Sr3Ca9MnAu6 (space group P-4m2)
functional: ML-DFT-r2SCAN
predicted band gap Eg: 0.00 eV

Bi2Mg6O9 (space group R-3)
functional: ML-r²SCAN+U
average electron effective mass: 0.92 m_e

La5O3N3 (space group Pmm2)
functional: ML-DFT-r2SCAN
static dielectric constant ε0: 33.4

AgFeVO4 (space group I-4)
functional: ML-r²SCAN+U
G: 14.7 GPa

Bi4Ge6O17Se (space group P1)
functional: ML-DFT-r2SCAN
predicted band gap Eg: 2.94 eV

Na2NpBeGe2Cl3F7 (space group P-6m2)
functional: ML-DFT-r2SCAN
mh*: 6.1 m_e

CrSn(SO4)2 (space group C2/m)
functional: ML-r²SCAN+U
mh*: 15.0 m_e

Tc in Cu at 800 K
functional: ML-DFT-r2SCAN
free energy of grain boundary segregation: -0.29 eV

Sr3ZrF10 (space group Cmcm)
functional: ML-DFT-r2SCAN
average electron effective mass: 13.0 m_e

rhombohedral Ba2NF(10-14)/cubic lithium bromide (100) interface
functional: ML-r²SCAN+rVV10 with HSE06 band edges
barrier height for holes going from Ba2NF to LiBr: 2.54 eV

glassy Zr-Hf-O-N (cation ratio Zr:Hf = 59:41, N/(N+O) = 0.34)
functional: ML-r²SCAN+rVV10
remark: a learned potential made the glass
Young modulus: 154 GPa

Sc11Ti5Al2Ge12 (space group Pnma), (010)-oriented surface
functional: ML-BEEF-vdW, on RPBE's structures
CO adsorption energy (BEEF-vdW): -1.79 eV